formula	method	remark	Schottky barrier to the valence band [eV]
Fm-3m Pt(111) on Pnnm OsAs2(101)	ML-r2SCAN+rVV10 with HSE06 band edges	this method failed a lab check	0.53
Fm-3m Au(110) on R-3 ZnPtF6(01-12)	ML-r2SCAN+rVV10 with HSE06 band edges	this method failed a lab check	3.68